Machine-learning estimates, not calculations

surrogate hybrid DFT (HSE06) predicts that Ca on Hf's site next to Cd on Hf's site in monoclinic HfO2 (P21/c) has a pair binding energy (> 0 is attractive) for EF at the CBM of -0.71 eV.